Within ML-r²SCAN, Li2NiO2 (Immm, orthorhombic) is found to have an effective mass (holes) of 3.3 m₀.

Within ML-r²SCAN, CaAgF3 (Cmmm, orthorhombic) is found to have an effective mass (holes) of 6.0 m₀.

RbLiC2 (P4/nmm, tetragonal) was studied in ML-r²SCAN, where its effective mass (holes) equals 2.78 m₀.

Within ML-r²SCAN, Bi11Nb3O24 (P1, triclinic) is found to have an effective mass (holes) of 6.9 m₀.

Within ML-r2SCAN+U, TaB2SbO8 (P-1, triclinic) is found to have an effective mass (holes) of 2.85 m₀.

Cs3Ca2Br7 (I4/mmm, tetragonal) was studied in ML-r2SCAN+rVV10, where its effective mass (holes) equals 5.0 m₀.

LiScCl4 (P2/c, monoclinic) was studied in ML-r2SCAN+rVV10, where its effective mass (holes) equals 2.46 m₀.

Within ML-r2SCAN+rVV10, C22H30F4O12Zn3 (P-1, triclinic) is found to have an effective mass (holes) of 16.3 m₀.

MgCd12Ir2Se9S7 (Cm, monoclinic) was studied in ML-r²SCAN, where its effective mass (holes) equals 1.41 m₀.

Within ML-r²SCAN, Lu7TiTa8O32 (C2) is found to have an effective mass (holes) of 37 m₀.

AgCuCdGeSe4 (I-4, tetragonal) was studied in ML-HSE06 with spin–orbit coupling, where its effective mass (holes) equals 0.66 m₀.

Within ML-r2SCAN+rVV10, Ag2CdSnBr6 (R3) is found to have an effective mass (holes) of 1.42 m₀.

Within ML-r2SCAN+U, Fe2GaCrO6 (Pna2_1, orthorhombic) is found to have an effective mass (holes) of 6.8 m₀.

Rb2KCuF6 (I4/m) was studied in ML-r²SCAN, where its effective mass (holes) equals 19.9 m₀.

Ca3Hg2O5 (I-4m2, tetragonal) was studied in ML-HSE06 with spin-orbit coupling where it matters, averaged at 300 K, over all directions, where its HSE06 mean hole effective mass mh* equals 1.52 m₀.

C42H30N2O2 (P21/c) was studied in ML-r2SCAN+rVV10, where its effective mass (holes) equals 7.5 m₀.